Machine-learning estimates (not simulated directly):

ML-r2SCAN with HSE06 band edges predicts that Ge on Cd's site in Ag2CdGeS4 (space group C2/c) (remark: further charges may be stable) has a charge-state transition level (+/0) referenced to the VBM of 0.74 eV. ML-HSE06 hybrid DFT gives Ce on Bi's site in Sr2Bi2O5 (space group P21/m) (remark: further charges may be stable) a charge-state transition level (+/0) referenced to the VBM of 2.18 eV. ML-HSE06 hybrid DFT predicts that O-site F in CaSc2O4 (space group No. 63) (remark: further charges may be stable) has a charge-state transition level (+/0) referenced to the VBM of 4.54 eV. ML-HSE06 hybrid DFT predicts that O-site Mn in MgSeO3 (space group No. 15) (remark: further charges may be stable) has a charge-state transition level (+/0) referenced to the VBM of 2.68 eV. ML-HSE06 hybrid DFT gives Se on Mg's site in Mg4SSe3 (space group Pmm2) (remark: further charges may be stable) a charge-state transition level (+/0) referenced to the VBM of 0.96 eV. ML-HSE06 hybrid DFT gives a Se antisite on the In site in In2SnSe (space group No. 122) (remark: further charges may be stable) a charge-state transition level (+/0) referenced to the VBM of 0.08 eV. ML-r2SCAN with HSE06 band edges gives vanadium-site W in cubic HfV2O7 (space group No. 205) (remark: further charges may be stable) a charge-state transition level (+/0) referenced to the VBM of 3.52 eV. ML-HSE06 hybrid DFT predicts that a vacant O site in Bi7As9O23 (space group No. 1) (remark: further charges may be stable) has a charge-state transition level (+/0) referenced to the VBM of 1.73 eV. ML-r2SCAN+rVV10 with HSE06 band edges gives Zn-site Sm in Li2ZnS2 (space group No. 137) (remark: further charges may be stable; 4f levels left out) a charge-state transition level (+/0) referenced to the VBM of 3.34 eV. ML-HSE06 hybrid DFT gives N-site O in Be4ZrN4 (space group No. 2) (remark: further charges may be stable) a charge-state transition level (+/0) referenced to the VBM of 2.91 eV. ML-r2SCAN with HSE06 band edges predicts that the O self-interstitial in Ba3SrAl2Ga6O16 (space group No. 2) (remark: further charges may be stable) has a charge-state transition level (+/0) referenced to the VBM of 1.10 eV. ML-DD-RSH-CAM gives the Cd self-interstitial in CdS (space group No. 186) (remark: further charges may be stable) a charge-state transition level (+/0) referenced to the VBM of 2.63 eV. ML-r2SCAN with HSE06 band edges gives Ti-site Al in In2Ti2O7 (space group No. 12) (remark: further charges may be stable) a charge-state transition level (+/0) referenced to the VBM of 0.97 eV. ML-HSE06 hybrid DFT predicts that the Al self-interstitial in GaAl3O6 (space group No. 11) (remark: further charges may be stable) has a charge-state transition level (+/0) referenced to the VBM of 5.80 eV. ML-HSE06 hybrid DFT predicts that the As self-interstitial in AsPSe3 (space group No. 34) (remark: further charges may be stable) has a charge-state transition level (+/0) referenced to the VBM of 1.43 eV. ML-DD-RSH-CAM predicts that the Al self-interstitial in YAlO3 (space group No. 194) (remark: further charges may be stable) has a charge-state transition level (+/0) referenced to the VBM of 6.57 eV.